LiCdAgGeS4 [I-42m, #121], neutral missing Ag atom (VAg), Ag-rich
functional: ML-r²SCAN+rVV10
formation energy: 1.31 eV

CaPb2Cd5O8 [I4/mmm], neutral Pb vacancy, Pb-rich
functional: ML-DFT (r2SCAN)
formation energy: 2.54 eV

Li9Hf2ZnCo12 [P4], neutral Co vacancy, Co-rich
functional: ML-DFT (r2SCAN)
formation energy: 0.43 eV

CeSeF [P4/nmm], neutral F vacancy, F-rich
functional: ML-DFT (r2SCAN)
formation energy: 6.16 eV

Fe2Sn3Sb [Fmm2, #42], neutral missing Sb atom (VSb), Sb-rich
functional: ML-DFT (r2SCAN)
formation energy: 1.17 eV

Rh3Sn7 [Im-3m, #229], neutral missing Rh atom (VRh), Rh-rich
functional: ML-DFT (r2SCAN)
formation energy: 2.45 eV

Th4CHS [Imma], neutral S vacancy, S-rich
functional: ML-DFT (r2SCAN)
formation energy: 4.60 eV

Ca20Ga5Ir7O44 [Pm, #6], neutral missing O atom (VO), O-rich
functional: ML-DFT (r2SCAN)
formation energy: 2.24 eV

LuSiSe3 [R-3, #148], neutral missing Se atom (VSe), Se-rich
functional: ML-HSE06+D3
formation energy: 3.30 eV

Ag2MgSiS4 [Pmn21], neutral Ag vacancy, Ag-rich
functional: ML-DFT (r2SCAN)
formation energy: 0.90 eV

Tb5HgSe4 [I4/m, #87], neutral missing Se atom (VSe), Se-rich
functional: ML-r²SCAN+rVV10
formation energy: 4.93 eV

La3MgSb5 [P6_3/mcm, #193], neutral missing La atom (VLa), La-rich
functional: ML-r²SCAN+rVV10
formation energy: 4.88 eV

Ca2Pd2Bi3 [C2/m, #12], neutral missing Ca atom (VCa), Ca-rich
functional: ML-DFT (r2SCAN)
formation energy: 2.40 eV

Nb5Zn2 [Ibam, #72], neutral missing Zn atom (VZn), Zn-rich
functional: ML-DFT (r2SCAN)
formation energy: 2.31 eV

Y2AlP5O17 [P21], neutral O vacancy, O-rich
functional: ML-DFT (r2SCAN)
formation energy: 4.21 eV

Au4Sn2BiSb [I4/mmm, #139], neutral missing Sb atom (VSb), Sb-rich
functional: ML-DFT (r2SCAN)
formation energy: 0.66 eV

Sr4RhAg3 [Pmm2], neutral Sr vacancy, Sr-rich
functional: ML-DFT (r2SCAN)
formation energy: 2.02 eV

Nb3S4 [C2/m, #12], neutral missing S atom (VS), S-rich
functional: ML-DFT (r2SCAN)
formation energy: 3.63 eV

LaAu3B2 [P6/mmm, #191], neutral missing La atom (VLa), La-rich
functional: ML-DFT (r2SCAN)
formation energy: 2.86 eV

Zr3Au4Ge2 [P-62m, #189], neutral missing Zr atom (VZr), Zr-rich
functional: ML-DFT (r2SCAN)
formation energy: 2.38 eV

Nd3SmPt2Sn2O14 [C2/m], neutral O vacancy, O-rich
functional: ML-DFT (r2SCAN)
formation energy: 3.00 eV

Cu3Pd5 [Cmmm], neutral Cu vacancy, Cu-rich
functional: ML-DFT (r2SCAN)
formation energy: 1.28 eV

La6Ge5N2 [Pmmn, #59], neutral missing N atom (VN), N-rich
functional: ML-DFT (r2SCAN)
formation energy: 2.47 eV

IrP [P2_13, #198], neutral missing Ir atom (VIr), Ir-rich
functional: ML-DFT (r2SCAN)
formation energy: 0.78 eV

C5HBrClN3S [P21/c], neutral C vacancy, C-rich
functional: ML-r²SCAN+rVV10
formation energy: 0.30 eV

ordered HgTe0.8S0.2 [R3m, #160], neutral missing Hg atom (VHg), Hg-rich
functional: ML-r²SCAN+rVV10
formation energy: 1.02 eV

LiZnIr3Pt [P-6, #174], neutral missing Zn atom (VZn), Zn-rich
functional: ML-DFT (r2SCAN)
formation energy: 2.01 eV

Nb3Ni2SbO12 [P4/mmm, #123], neutral missing Nb atom (VNb), Nb-rich
functional: ML-DFT (r2SCAN)
formation energy: 14.18 eV

K2S2O7 [C2/c, #15], neutral missing S atom (VS), S-rich
functional: ML-DFT (r2SCAN)
formation energy: 7.39 eV

K14Ge3Bi3P6 [P-3m1], neutral Ge vacancy, Ge-rich
functional: ML-r²SCAN+rVV10
formation energy: 1.70 eV

Ag2CdGeOSe3 [P1, #1], neutral missing Ag atom (VAg), Ag-rich
functional: ML-DFT (r2SCAN)
formation energy: 0.47 eV

Zn3GaGeN4 [P2_12_12_1, #19], neutral missing N atom (VN), N-rich
functional: ML-DFT (r2SCAN)
formation energy: 1.28 eV